ML estimates for possibly hypothetical materials (not first-principles results).

| compound | space group | system | functional | ionization potential [eV] |
|---|---|---|---|---|
| Am2Cl12Cs3Rb(301) surface | I4/mmm | - | ML-r2SCAN+rVV10 | 6.5 |
| MnVSbO6 | Pbcn | (001) surface | ML-r2SCAN+U+rVV10 | 6.4 |